Q: What does ML-DFT (r2SCAN) give for Sc2VAsO8 in P1?
A: The Debye temperature (ΘD) is 583 K.

Q: What does ML-DFT (r2SCAN) give for TiZr5C5 in C2/m?
A: The Debye temperature (ΘD) is 659 K.

Task: estimate the ML-DFT (r2SCAN) result for Al5AuZn4 in P4/mmm.
Answer: Debye temperature (ΘD) 277 K

Q: What does ML-DFT (r2SCAN) give for Ti9CoTe2Se4 in P4/m?
A: The Debye temperature (ΘD) is 339 K.

Task: estimate the ML-DFT (r2SCAN) result for BaSr2CoAg2Pt3 in P21/m.
Answer: Debye temperature (ΘD) 190 K

Q: What does ML-r2SCAN+U give for Mn2ScSiO6 in R3?
A: The Debye temperature (ΘD) is 649 K.

Task: estimate the ML-DFT (r2SCAN) result for K3BaGe2F13 in Pmmn.
Answer: Debye temperature (ΘD) 277 K

Task: estimate the ML-r2SCAN+U result for KNaFeGeO4 in I-4.
Answer: Debye temperature (ΘD) 371 K